Properties predicted by machine learning for materials that may not exist:

ML-DFT-HSE06 gives Li5BeGaAg14Cl22 [P-1] a predicted band gap of 2.7 eV. ML-DFT-HSE06 predicts that NaCd [C2/m] has a predicted band gap of 0.0 eV. ML-DFT-r2SCAN predicts that Rh in Ni at 900 K has a free energy of segregation to grain boundaries of -0.2 eV. ML-r2SCAN+D3 gives non-crystalline Si–As–C–Se (13 at.% Si, 14 at.% As, 37 at.% C and 36 at.% Se) (remark: a learned potential made the glass) a formation energy of -0.5 eV/atom. ML-DFT-r2SCAN gives RhSb on InAlP2(001) an interface energy of 0.8 J/m². ML-DFT-r2SCAN gives KBa2NpO5 [Immm] (remark: without LO-TO splitting) a top optical phonon of 627 cm⁻¹. an ML model of a dielectric-dependent hybrid+SOC gives the strontium hafnate/Pb0.5Sr0.5ZrO3 interface on Ba0.5Pb0.5Hf0.75Sn0.25O3(001) (remark: this method failed a lab check) an electron barrier from the first layer into the second of -0.8 eV. ML-r2SCAN+rVV10 predicts that molybdenum diselenide monolayer on a CuZn (110) electrode has a unrelaxed work of separation of 0.7 J/m². ML-r2SCAN+rVV10 predicts that ScV3IrSeO14 [P1] (remark: without LO-TO splitting) has a top optical phonon of 982 cm⁻¹. ML-DFT-r2SCAN predicts that Au and Nb on each other's sites in Tb2Au2Nb [P4/mbm] (charge: 0) has an energy to exchange two nearby atoms of 1.0 eV. ML-DFT-r2SCAN gives a dilute Fe solute in fcc aluminum a heat of solution from its element of -0.4 eV. an ML model of a learned potential gives non-crystalline LaYTiOx (La:Y:Ti = 44:38:18) a density of 5.3 g/cm³. ML-DFT-r2SCAN gives the (0001) face of Hf12Au3C4S3N2 [P3m1] an adsorption energy of CO by r2SCAN of -1.0 eV. ML-r2SCAN+rVV10 gives non-crystalline yttrium hafnium aluminum oxide (Hf/(Y+Hf+Al) = 0.13, Al/(Y+Hf+Al) = 0.05) (remark: a learned potential made the glass) a density of 5.7 g/cm³. ML-r2SCAN+rVV10 gives bismuth telluride monolayer on a zinc (0001) electrode a unrelaxed work of separation of 0.5 J/m². ML-RPBE predicts that the (111) surface of YPdNi4 [F-43m] has an adsorption energy of H by RPBE of -0.7 eV.